Estimates for ideal, clean interfaces

film of monoclinic TiO(201̄) on tetragonal TiAl₃(001); surrogate r2SCAN+rVV10; work of separation (WoS) 2.45 J/m^2
film of cubic YZn(100) on β-W(100); surrogate r2SCAN+rVV10; work of separation (WoS) 4.26 J/m^2
film of orthorhombic BaPdS₂(010) on cubic CaO(100); surrogate r2SCAN+rVV10; work of separation (WoS) 0.66 J/m^2
film of orthorhombic Y₃Ge₅(001) on cubic SrS(100); surrogate r2SCAN+rVV10 (remark: this method failed a lab check: work of separation); work of separation (WoS) 0.69 J/m^2